Estimates, from a fitted model

# ML-estimated ΔH_f [eV/atom]; ML-estimated polycrystalline shear modulus [GPa]; ML-estimated polycrystalline Young's modulus [GPa]
Tb2Ti2Te7 = -1.14 23.7 60
MgNi = -0.15 39.9 102
TiTa3 = -0.04 48.2 127
Li9TbBi3P5 = -0.70 25.9 62
YbGa4Cu = -0.40 41.7 108
Y3Te2P9Cd4Se29 = -0.54 12.3 31.6
CuP = -0.13 45.2 117
HoSBr = -2.30 16.2 41.0
VCl5 = -1.08 5.7 14.9
nickel dihydride = 0.01 60 158
K5Al3F14 = -3.60 18.5 45.2
cesium tungstate = -2.35 8.9 22.9
Li7AsSe6 = -1.08 15.4 38.9
K4O3 = -1.28 14.2 37.1
NH4Fe(SO4)2 = -1.24 18.3 45.5
TiSn (P6_3/mmc) = -0.43 52 135